Q: What does ML-r2SCAN+rVV10 give for a-Zr10Si81O9 (2.376 g/cm3) (remark: a learned potential made the glass)?
A: The tensile modulus is 115 GPa.